Estimates, from a fitted model

For each compound: ML-estimated point of fusion [kelvins]; ML-estimated Debye temperature [kelvins]; ML-estimated mean atomic volume [Å^3]
intermetallic AuBi2: 680 140 27
dysprosium aluminum iodide DyAl3I12: 597 105 43
CaNi5: 1591 411 13.7
intermetallic Ce5GaSn3: 1625 206 30
intermetallic PtSn3: 967 221 23
LuAu2: 1872 219 19.5
In2 N6 Zr3: 1996 476 13.3
iridium boride IrB6: 1962 667 7.9
iron lead oxide Fe2PbO4: 1464 303 14.2
intermetallic Au3Pt: 1389 178 16.3
gadolinium sulfide Gd3S4: 2137 272 22
Y2Pb3I6Br6: 795 112 38
VPtAl: 1800 337 15.0
intermetallic SrSc: 1159 209 38
cubic C0.51Sn0.49 (#225): 1376 459 15.2
F7 H5 Na2: 346 310 11.0